# Machine-learning estimates for possibly hypothetical materials (not first-principles results)

With ML-r2SCAN+rVV10 with HSE06 band edges, we obtain for Rh(111) on Sc2O3(110) (bixbyite structure) an n-type barrier height of 2.66 eV. Calculations on the TiN(001)/Y$_{2}$SiO$_{5}$(−111) (X2 oxyorthosilicate type) interface with ML-r2SCAN+rVV10 with HSE06 band edges yield an n-type barrier height of 2.01 eV.